formula  symmetry  method  E_f [eV per atom]
Mg4Al3Zn  P4/mmm  ML-r2SCAN  0.0